Estimated by a model fitted to DFT

Compound & Case & Theory & Binding energy (positive if they attract) (I_N(0) + Na_i(+1) → I_N–Na_i(+1)) [eV] \\
\hline
wurtzite AlN & I_N-Na_i complex & estimated HSE06 & 0.61 \\